Ag(111)–Al-terminated Ti2AlC(0001) (211 MAX type) interface / ML-r2SCAN+rVV10 (remark: this method failed a lab check) / work of separation: 2.35 J/m²
Zr6FeCo2Te3O24 (Cmmm) / ML-r2SCAN+U / shear modulus: 86 GPa
TbHg(100) on top of KZnF3(110), lattice match 2 / ML-r2SCAN+rVV10 with HSE06 band edges (remark: this method failed a lab check; 4f levels left out) / electron barrier: 1.11 eV
Mg3V2O8 (R-3m), N atom occupying an O lattice site / ML-r2SCAN with HSE06 band edges (remark: further charges may be stable) / transition level above valence band (+1/0): 1.74 eV